Neural-network predictions for real and hypothetical materials

BeGa₂Te₂O₂ [R3̄m, #166] / ML-hybrid DFT (HSE06) / predicted band gap with spin-orbit coupling 1.64 eV
Cs₆Rb₂HfSnO₈ [P2₁, #4] / ML-hybrid DFT (HSE06) / predicted band gap with spin-orbit coupling 3.86 eV
Ca2SnS3 [Immm] / ML-hybrid DFT (HSE06) / predicted band gap with spin-orbit coupling 1.86 eV
Zr₃AgTe₂Pt₃S₁₆ [P1, #1] / ML-hybrid DFT (HSE06) / predicted band gap with spin-orbit coupling 0.42 eV